Q: What does ML-r²SCAN+rVV10 give for Bi₂Al₄O₉(010) (Pbam) covered by MoO₂(001) (P4₂/mnm), coincidence cell 2 (remark: this method failed a lab check)?
A: The W_sep is 0.78 J/m^2.

Q: What does ML-r2SCAN give for BiZr on amorphous HfO2 (remark: a learned potential made the glass)?
A: The unrelaxed interfacial separation energy per unit area is 1.39 J/m^2.

Task: estimate the ML-r²SCAN+rVV10 result for Ba₄As₂O(001) (I4/mmm) covered by YN(100) (Fm3̄m) (remark: this method failed a lab check).
Answer: W_sep 0.64 J/m^2

Q: What does ML-r²SCAN+rVV10 give for Rb₃Y₃BeTeSe₆(0001) (P3̄)?
A: The surface energy γ is 0.42 J/m^2.

Q: What does ML-r2SCAN give for Zr₅Hg₃(101) (I4/mcm)?
A: The E_vac − EF is 3.83 eV.

Q: What does ML-r2SCAN give for SmYGe₂(102̄) (P2₁/m)?
A: The E_vac − EF is 3.20 eV.

Q: What does ML-r²SCAN+rVV10 with HSE06 band edges give for Ag₃PS₄(110) (Pmn2₁) with a LaBi(100) (Fm3̄m) overlayer (remark: this method failed a lab check)?
A: The ΦBn is 0.76 eV.

Task: estimate the ML-r²SCAN and r²SCAN+rVV10 result for Ba₂TmInTe₅ (Cmc2₁).
Answer: high-frequency dielectric constant ε∞ 7.55

Task: estimate the ML-r²SCAN+rVV10 result for a neutral P vacancy in Sr5GeP2 (P21/c) (P-rich).
Answer: defect formation energy 3.51 eV

Task: estimate the ML-r2SCAN result for KBC₇ (Pmmm) (remark: without LO-TO splitting).
Answer: highest phonon wavenumber at q = 0 (without LO–TO splitting) 1567 cm-1

Q: What does ML-r²SCAN+rVV10 give for Pnnm PtO2(010) on P-4m2 InGaSb2(100) [zincblende (110)] (remark: this method failed a lab check)?
A: The W_sep is 2.35 J/m^2.

Q: What does ML-r²SCAN+rVV10 give for Sc6PdBr10 (P-1) (remark: without LO-TO splitting)?
A: The highest phonon wavenumber at q = 0 (without LO–TO splitting) is 290 cm-1.

Task: estimate the ML-r²SCAN+U result for VAs₂O₇ (C2/c).
Answer: G-modulus 34.2 GPa

Task: estimate the ML-r²SCAN+rVV10 result for a-LaGeSe (atomic ratio La:Ge:Se = 28:20:52) (remark: a learned potential made the glass).
Answer: E_form -1.29 eV atom⁻¹

Task: estimate the ML-r2SCAN result for Rb2MgGeO4 (Pca21).
Answer: incompressibility 56 GPa

Task: estimate the ML-r2SCAN result for α-Ga₂O₃(0001) covered by Sn.
Answer: γ_int 0.94 J/m^2

Q: What does ML-HSE06 give for SrAg2F12 (P2/m)?
A: The estimated bandgap energy is 2.91 eV.

Q: What does ML-r²SCAN with hybrid band edges give for amorphous Nb2O5 on Si (remark: a learned potential made the glass; this method failed a lab check)?
A: The conduction band offset (CBO, Nb₂O₅ minus Si) is 0.17 eV.

Task: estimate the ML-r²SCAN+rVV10 with HSE06 band edges result for the CaCd₂P₂(101̄1) (P3̄m1)/HfO₂(110) (Fm3̄m) heterojunction.
Answer: valence band lineup (CaCd₂P₂ measured from HfO₂) 3.00 eV

Q: What does ML-r²SCAN+rVV10 give for the (110) surface of K3BiP2S8 (P212121)?
A: The IP is 5.17 eV.

Q: What does ML-r²SCAN and r²SCAN+rVV10 give for CsNa₂Nb₂Tl₃I₁₆ (P1̄)?
A: The low-frequency dielectric constant is 13.4.

Q: What does ML-r²SCAN+rVV10 give for Hf3Sc2Ta5Te8S12 (P3m1)?
A: The incompressibility is 35.4 GPa.

Task: estimate the ML-PBEsol result for La₇Hf₂As₄N₄O (I4/mmm).
Answer: ρ(300 K) 52 uOhm cm

Task: estimate the ML-r²SCAN+rVV10 with HSE06 band edges result for O vacancy in BaCu3SbO5 (P-1) (in the growth that favours it most) (remark: further charges may be stable).
Answer: midgap formation energy 1.60 eV

Q: What does ML-r²SCAN+rVV10 with HSE06 band edges give for a Cr(110) coating on A-type sesquioxide-structured La₂O₃(0001)?
A: The ΦBn is 1.09 eV.

Task: estimate the ML-r2SCAN result for Ni with K in solid solution (600 K).
Answer: Gibbs free energy of grain boundary segregation -2.01 eV

Q: What does ML-r²SCAN+rVV10 with HSE06 band edges give for Pm-3m TlCl(100) on F-43m InP(111)B?
A: The valence band lineup (TlCl measured from InP) is -1.07 eV.

Task: estimate the ML-r²SCAN+rVV10 result for KMgCd3As3 (Pmm2).
Answer: me* 0.111 m_e

Task: estimate the ML-HSE06 result for MgSiO₃ (P2₁).
Answer: heat of formation -2.90 eV atom⁻¹

Task: estimate the ML-r²SCAN+rVV10 result for amorphous Sn62Se38 oxide (remark: a learned potential made the glass).
Answer: density (d) 5.47 g/cm^3

Task: estimate the ML-r2SCAN result for the (001) surface of WMo2N (C2221).
Answer: E_vac − EF 4.31 eV

Q: What does ML-r²SCAN+rVV10 give for Nd₂OsSi₂ (C2/m) (remark: 4f levels left out)?
A: The estimated bandgap energy is 0.00 eV.